Every entry in this file is a machine-learned estimate of what the listed functional would return, not a calculated or measured result. Some random noise has been added.

In ML-r²SCAN+rVV10, the relaxed work of separation (cost per unit area of detaching the film, with the impurity on the more favourable face) associated with a film of Ga(010) on BeO(11-20) with 12.8 atoms/nm² of F at the interface (remark: this method failed a lab check: a work of adhesion's change between two substrates) is about 1.1 J m⁻².
Result for C incorporated on the Al sublattice paired with Cl at an interstitial site (C_Al–Cl_i) in AlN, ML-HSE06 level, binding energy Eb for neutral defects (isolated defects minus complex): about 4.82 eV.
If ML-r²SCAN is used for interstitial Ni placed at the Ti3Ga-on-Si(111) interface (remark: an idealized interface), the resulting bulk-to-interface transfer energy (dopant energy at the best interface site minus that in the semiconductor) is -1.2 eV.
For an interstitial B atom located at the Si(100)/Y5Sn3 boundary (remark: an idealized interface), the dopant segregation energy at the ML-r²SCAN level of theory is -3.2 eV.
At the ML-r²SCAN level, the interface segregation energy (referenced to the dopant inside the semiconductor, negative if the best interface site attracts it) for the Al_i defect at the interface of Ge(110) with an overlayer of Zr5Ge3 (remark: an idealized interface) is about -2.5 eV.
This section concerns the cadmium–bismuth complex (Cd_Ga–Bi_As) in CuAu-I ordered In₀.₅Ga₀.₅As (P4̄m2, an ordered alloy), whose binding energy (positive if they attract) (between neutral defects) in ML-HSE06 is about 0.39 eV.
[ML-r²SCAN] The relaxed work of separation (cost per unit area of detaching the film, with the impurity on the more favourable face) for the In(101)/VC(001) boundary decorated with 4.7 atoms/nm² of Mg (remark: not checked against measurements) is 0.89 J m⁻².
Density functional theory with ML-r²SCAN puts the solute segregation energy (energy with the dopant at its preferred interface site less that with it in the semiconductor) for an interstitial B atom sitting between the TaMoN film and the Si(100) surface (remark: an idealized interface) at -4.1 eV.
We report the ML-r²SCAN segregation energy (best interface site versus semiconductor bulk, negative values favour pile-up) for a substitutional B atom at the interface of Hf2Cu on Si(110) (remark: an idealized interface) as about -1.34 eV.
According to ML-r²SCAN+rVV10, the relaxed work of separation (impurity left on the energetically preferred surface) for the CuAu(101)/Ni2Si(210) interface after the addition of N impurities at 2.4e14 cm⁻² (remark: this method has passed no lab check, and failed one on pairs that react) equals 2.4 J m⁻².
The predicted binding energy (positive if they attract) (between neutral defects) for Ta replacing Ga adjacent to an interstitial Pd atom in CuAu-I ordered InGaAs2 (P-4m2, no. 115, ordered alloy structure), using ML-HSE06, is 1.3 eV.
Evaluating the binding energy of the complex for neutral pair from neutral constituents (positive if bound) for a substitutional C dopant neighboring a substitutional Cd dopant in Si-I with ML-HSE06 gives 0.8 eV.
The predicted binding energy Eb for neutral pair from neutral constituents (positive = bound) for the tungsten-boron pair (W_i–B_i) in α-tin monoxide (No. 129), using ML-HSE06, is -0.3 eV.
The segregation energy (minimum dopant energy over interface sites minus its energy within the semiconductor) that ML-r²SCAN assigns to interstitial B sitting between the Tl (hcp) film and the Si(100) surface (remark: an idealized interface) is about -3.22 eV.
The value we adopt for the ML-HSE06 binding energy (isolated defects minus complex) for neutral defects of the complex formed by a substitutional bromine impurity at the silicon site and the hydrogen interstitial (Br_Si–H_i) in zincblende Si0.5Ge0.5 (ordered arrangement of the alloy atoms) is about 1.7 eV.
In this work, the relaxed separation work for a layer of NiAl(110) on a substrate of TiB(101) with 10.1 atoms/nm² of Cl sandwiched between them (remark: not checked against measurements) at the ML-r²SCAN level is 0.1 J m⁻².
ML-r²SCAN | a substitutional N atom in the interfacial region of La2Ni3/Si(100) (remark: an idealized interface) | segregation energy | about -2.1 eV
Q: What is the ML-HSE06 E_bind for neutral defects (energy released on pairing) for Ag on a lattice site adjacent to a Zr interstitial defect in Ge? A: about 2.22 eV.
